ML estimates for real and hypothetical materials (not simulated directly):

crystal  symmetry  theory  ion-clamped dielectric constant (r²SCAN)
AlTa3O6  P6_322, #182  ML-r²SCAN  8